# Learned estimates of DFT results for materials that may not exist

Calculations on the interface between Al(111) and WC-terminated W$_2$C(110) with ML-r²SCAN+rVV10 (remark: this method failed a lab check) yield a work of separation W$_{sep}$ of 3.53 J/m².
Calculations on the interface between W(110) and YB-terminated YB$_2$(11−21) with ML-r²SCAN+rVV10 (remark: this method failed a lab check) yield a work of separation W$_{sep}$ of 3.94 J/m².
With ML-r²SCAN+rVV10, we obtain for the interface between Ba(110) and ZrSiO$_4$(100) (remark: this method failed a lab check) a work of separation W$_{sep}$ of 1.03 J/m².
With ML-r²SCAN+rVV10, we obtain for the interface between Ta(110) and ZrSi(210) (remark: this method failed a lab check) a work of separation W$_{sep}$ of 3.80 J/m².
With ML-r²SCAN+rVV10, we obtain for the interface between Os(0001) and RuO$_2$(110) (remark: this method failed a lab check) a work of separation W$_{sep}$ of 2.51 J/m².
With ML-r²SCAN+rVV10, we obtain for Ru(0001) on SiC(11−20) (4H structure) (remark: this method failed a lab check) a work of separation W$_{sep}$ of 3.60 J/m².
With ML-r²SCAN+rVV10, we obtain for the interface between Ba(110) and Mo-terminated MoB$_2$(0001) (remark: this method failed a lab check) a work of separation W$_{sep}$ of 2.00 J/m².
Calculations on the interface between Ti(0001) and Y$_2$O$_3$(110) with ML-r²SCAN+rVV10 (remark: this method failed a lab check) yield a work of separation W$_{sep}$ of 1.94 J/m².
With ML-r²SCAN+rVV10, we obtain for the interface between Ir(111) and RuB$_2$(210) (remark: this method failed a lab check) a work of separation W$_{sep}$ of 4.01 J/m².
With ML-r²SCAN+rVV10, we obtain for the interface between Ir(001) and B-terminated ZrB$_2$(0001) (remark: this method failed a lab check) a work of separation W$_{sep}$ of 5.81 J/m².
With ML-r²SCAN+rVV10, we obtain for NiAl(110) on HfGeO4(001) (scheelite structure) (remark: this method failed a lab check) a work of separation W$_{sep}$ of 1.05 J/m².
With ML-r²SCAN+rVV10, we obtain for Au(001) on La2SiO5(−101) (X1 oxyorthosilicate structure) (remark: this method failed a lab check) a work of separation W$_{sep}$ of 0.80 J/m².
Calculations on Pb(111) on LaPO4(001) (monazite structure) with ML-r²SCAN+rVV10 (remark: this method failed a lab check) yield a work of separation W$_{sep}$ of 0.39 J/m².
With ML-r²SCAN+rVV10, we obtain for Li(110) on TeO2(101) (paratellurite structure) (remark: this method failed a lab check) a work of separation W$_{sep}$ of 3.38 J/m².
With ML-r²SCAN+rVV10, we obtain for the interface between Pb(111) and BaO-terminated BaZrO$_3$(001) (remark: this method failed a lab check) a work of separation W$_{sep}$ of 0.48 J/m².
With ML-r²SCAN+rVV10, we obtain for the interface between Ti(0001) and Mo$_2$C(111) (remark: this method failed a lab check) a work of separation W$_{sep}$ of 4.79 J/m².
With ML-r²SCAN+rVV10, we obtain for the interface between Zn(0001) and C54-type TiSi$_2$(001) (remark: this method failed a lab check) a work of separation W$_{sep}$ of 1.86 J/m².
Calculations on the interface between CoAl(110) and Mo$_5$Si$_3$(101) with ML-r²SCAN+rVV10 (remark: this method failed a lab check) yield a work of separation W$_{sep}$ of 3.94 J/m².
Calculations on the interface between Tl(0001) and CaO(110) with ML-r²SCAN+rVV10 (remark: this method failed a lab check) yield a work of separation W$_{sep}$ of 0.91 J/m².
Calculations on Bi(0001) on Al2SiO5(001) (andalusite structure) with ML-r²SCAN+rVV10 (remark: this method failed a lab check) yield a work of separation W$_{sep}$ of 0.37 J/m².
With ML-r²SCAN+rVV10, we obtain for the interface between Ce(001) and tetragonal zirconia-type HfO$_2$(101) (remark: this method failed a lab check) a work of separation W$_{sep}$ of 1.74 J/m².
With ML-r²SCAN+rVV10, we obtain for CuZn(110) on MgO(001) (rock salt structure) (remark: this method failed a lab check) a work of separation W$_{sep}$ of 0.61 J/m².
Calculations on the interface between AgMg(110) and V-terminated V$_2$AlC(0001) with ML-r²SCAN+rVV10 (remark: this method failed a lab check) yield a work of separation W$_{sep}$ of 3.15 J/m².
With ML-r²SCAN+rVV10, we obtain for Os(0001) on PbWO4(101) (scheelite structure) (remark: this method failed a lab check) a work of separation W$_{sep}$ of 0.79 J/m².